Surrogate-model predictions

{"formula": "P-43m Cu3NbSe4(110) on Fm-3m AgCl(100)", "xc": "ML-r²SCAN+rVV10", "W_sep [J m⁻²]": 0.59}
{"formula": "Er(0001)/CuTe(001)", "xc": "ML-r²SCAN+rVV10", "W_sep [J m⁻²]": 2.23}
{"formula": "P63/mmc Er(10-10) on Pnma SrNbO3(010)", "xc": "ML-r²SCAN+rVV10", "W_sep [J m⁻²]": 2.81}
{"formula": "Fm-3m ZrB12(110) on Pnnm NiSb2(010)", "xc": "ML-r²SCAN+rVV10", "W_sep [J m⁻²]": 2.11}
{"formula": "Al(110)/Cu2ZnSnSe4(001)", "xc": "ML-r²SCAN+rVV10", "remark": "this method failed a lab check: work of separation", "W_sep [J m⁻²]": 1.43}
{"formula": "P63/mmc Hf3Al3C5(0001) on Pnma SrNbO3(100)", "xc": "ML-r²SCAN+rVV10", "W_sep [J m⁻²]": 2.43}
{"formula": "NiO(100)/trigonal SiO2(10-10)", "xc": "ML-r²SCAN+rVV10", "W_sep [J m⁻²]": 1.66}
{"formula": "Ca4Al6O13(100)/cubic GaN(100)", "xc": "ML-r²SCAN+rVV10", "W_sep [J m⁻²]": 2.29}
{"formula": "cubic La(100)/cubic ZnS(100)", "xc": "ML-r²SCAN+rVV10", "remark": "this method failed a lab check: work of separation", "W_sep [J m⁻²]": 2.87}
{"formula": "WSi2(110) (molybdenum disilicide structure) with a Ce(111) overlayer", "xc": "ML-r²SCAN+rVV10", "remark": "this method has passed no lab check, and failed one on pairs that react", "W_sep [J m⁻²]": 3.08}
{"formula": "CrB(111)/TiAl(110)", "xc": "ML-r²SCAN+rVV10", "W_sep [J m⁻²]": 4.07}
{"formula": "Au(110)/CsAuCl3(112)", "xc": "ML-r²SCAN+rVV10", "remark": "this method failed a lab check: work of separation", "W_sep [J m⁻²]": 0.68}
{"formula": "P63/mmc Er(10-11) on Pm-3m LaZn(110)", "xc": "ML-r²SCAN+rVV10", "W_sep [J m⁻²]": 2.05}
{"formula": "Sr(0001)/GaSe(0001) (P63/mmc)", "xc": "ML-r²SCAN+rVV10", "remark": "this method failed a lab check: work of separation", "W_sep [J m⁻²]": 0.8}
{"formula": "K2SO4(100)/MgBr2(0001)", "xc": "ML-r²SCAN+rVV10", "W_sep [J m⁻²]": 0.14}
{"formula": "Cmcm NbB(010) on P42/mnm CrO2(100)", "xc": "ML-r²SCAN+rVV10", "W_sep [J m⁻²]": 3.36}
{"formula": "Fm-3m Fe3Al(111) on Cmcm CaSO4(100)", "xc": "ML-r²SCAN+rVV10", "remark": "this method failed a lab check: work of separation", "W_sep [J m⁻²]": 0.72}
{"formula": "SrHg(100)/NaYS2(0001)", "xc": "ML-r²SCAN+rVV10", "remark": "this method failed a lab check: work of separation", "W_sep [J m⁻²]": 0.63}
{"formula": "P-4m2 AlInP2(100) [zincblende (110)] on Fm-3m PbTe(110)", "xc": "ML-r²SCAN+rVV10", "W_sep [J m⁻²]": 0.48}
{"formula": "Nb2O5(100)/SrCu2O2(100)", "xc": "ML-r²SCAN+rVV10", "W_sep [J m⁻²]": 1.46}
{"formula": "TaRu(101)/Ta(111)", "xc": "ML-r²SCAN+rVV10", "W_sep [J m⁻²]": 4.42}
{"formula": "Fm-3m PaAs(100) on P4/mbm Mo3B2(201)", "xc": "ML-r²SCAN+rVV10", "W_sep [J m⁻²]": 2.95}
{"formula": "fcc Co(111)/AlP(110)", "xc": "ML-r²SCAN+rVV10", "remark": "this method failed a lab check: work of separation", "W_sep [J m⁻²]": 2.28}
{"formula": "SiC(100) (F-43m)/tetragonal GeO2(100)", "xc": "ML-r²SCAN+rVV10", "W_sep [J m⁻²]": 4.14}